ML-r2SCAN+U gives O6 V2 Zr1 in P21/c a predicted energy gap of 0.83 eV.

ML-r2SCAN+rVV10 predicts that Ag1 As1 In1 O5 in C2/m has a rigidity modulus of 34.0 GPa.

ML-r2SCAN+rVV10 gives Ni1 Se6 Sn1 Y2 in P-62m a rigidity modulus of 22.7 GPa.

ML-r2SCAN gives the (01-1) surface of Li5TaMo5Se8 in P1 a surface energy σ of 0.48 J/m².

ML-r2SCAN gives a solid solution of iodine in aluminum at a temperature of 800 K a GB segregation free energy of -1.76 eV.

ML-HSE06 predicts that Hf1 Pt6 Sn1 in P4/mmm has a predicted energy gap of 0.00 eV.

ML-r2SCAN gives a Ta2C/SiGe (001) Schottky contact an energy per unit interface area of 1.34 J/m².

ML-r2SCAN and r2SCAN+rVV10 predicts that Ca2 S1 Se1 in R3m has a static ε_r of 7.9.

ML-r2SCAN+rVV10 gives F1 H1 Mn1 O1 in P63mc a bulk elastic modulus of 66 GPa.

ML-r2SCAN predicts that Al–Ti–B glass (50 at.% Al, 30 at.% Ti and 20 at.% B) (remark: a learned potential made the glass) has a mass per unit volume of 3.62 g/cc.

ML-r2SCAN predicts that amorphous Sn0.25Te0.29Se0.17S0.29 (remark: a learned potential made the glass) has a total dielectric constant (electronic + ionic) of 20.2.

ML-r2SCAN predicts that Ba15 Nb3 O11 P4 in P4mm (remark: without LO-TO splitting) has a maximum zone-center phonon frequency (no LO-TO splitting) of 582 cm^-1.

ML-r2SCAN gives Ga1 Rh6 Ru1 in P4/mmm a formation energy per atom of -0.15 eV/atom.

ML-r2SCAN predicts that the (103) surface of ScInAl2 in I4/mmm has a workfunction of 3.99 eV.

ML-r2SCAN gives Hf1 Li4 O13 Si4 Sr1 in P4212 an electron band mass of 0.55 mₑ.

ML-r2SCAN predicts that the (103) surface plane of Ru2 Sm1 Sn2 in P21/m has a workfunction of 4.14 eV.